ML-r²SCAN with HSE06's shift predicts that a-As25Sb19Te56 (at.%) (remark: a learned potential made the glass; this method failed a lab check) has an estimated E_Tauc of 0.7 eV.
ML-r²SCAN with HSE06's shift predicts that amorphous Al91Ca9 oxide (remark: a learned potential made the glass; this method failed a lab check) has an estimated E_Tauc of 5.5 eV.
ML-r²SCAN with HSE06's shift gives a-Ge5Te51S44 (at.%) (remark: a learned potential made the glass; this method failed a lab check) an estimated E_Tauc of 0.7 eV.
ML-r²SCAN with HSE06's shift gives amorphous Si92B8 oxynitride with 40% N (remark: a learned potential made the glass; this method failed a lab check) an estimated E_Tauc of 5.2 eV.
ML-r²SCAN with HSE06's shift predicts that amorphous Si66P16Al10Mg8 oxide (remark: a learned potential made the glass; this method failed a lab check) has an estimated E_Tauc of 7.3 eV.
ML-r²SCAN with HSE06's shift gives amorphous Sr80Al16Hf4 oxide (remark: a learned potential made the glass; this method failed a lab check) an estimated E_Tauc of 4.2 eV.
ML-r²SCAN with HSE06's shift predicts that amorphous C34Hf28Si28Al10 oxide (remark: a learned potential made the glass; this method failed a lab check) has an estimated E_Tauc of 5.9 eV.
ML-r²SCAN with HSE06's shift gives a-Sb25Te31Se11S33 (at.%) (remark: a learned potential made the glass; this method failed a lab check) an estimated E_Tauc of 0.9 eV.